At the ML-DD-RSH-CAM level, N vacancy in GeSi2N4 (space group R-3) (remark: further charges may be stable) shows a transition level above valence band (+1/0) of 3.57 eV.